Estimates for ideal, clean interfaces

Formula  Theory  Remark  Interfacial work of separation [J/m²]
TmAu(110) (Pm-3m) on top of LaYO3(001) (Pnma)  ML-r2SCAN+rVV10  this method failed a lab check: work of separation  1.9
CoPt(001) (P4/mmm) on top of ScTe(10-10) (P6_3/mmc)  ML-r2SCAN+rVV10  -  1.7
film of V(110) on corundum-structured Ga2O3(0001)  ML-r2SCAN+rVV10  this method failed a lab check: a work of adhesion's change between two substrates  2.5
Pmmn RuB2(100) on R-3c GaF3(0001)  ML-r2SCAN+rVV10  this method failed a lab check: work of separation  1.8
Co2FeAl(100) (Fm-3m) on top of SrRuO3(010) (Pnma)  ML-r2SCAN+rVV10  -  4.4
ScPt(110) (Pm-3m) on top of InS(010) (Pnnm)  ML-r2SCAN+rVV10  this method failed a lab check: work of separation  2
YGa2(0001) (P6/mmm) on top of LiGa(110) (Fd-3m)  ML-r2SCAN+rVV10  -  1.8
PtAl(110) (P2_13) on top of CuAlTe2(110) (I-42d)  ML-r2SCAN+rVV10  this method failed a lab check: work of separation  1.7
film of Ag(001) on VSi-ended V3Si(001)  ML-r2SCAN+rVV10  this method has passed no lab check, and failed one on pairs that react  2.6
Pt3Ge2(001) (Pnma) on top of SbI3(0001) (R-3)  ML-r2SCAN+rVV10  this method failed a lab check: work of separation  0.4
film of Ca(111) on β-gallia-structured Al2O3(100)  ML-r2SCAN+rVV10  this method failed a lab check: a work of adhesion's change between two substrates  0.5
film of Sb(0001) on TaSi2(0001)  ML-r2SCAN+rVV10  this method has passed no lab check, and failed one on pairs that react  1.2